# Estimates from a network trained on simulations (not simulated directly)

Compound	Space group	Case	Functional	E<sub>surf</sub> [J/m^2]
ScMoP	I4<sub>1</sub>md	(001) face	ML-r2SCAN	1.84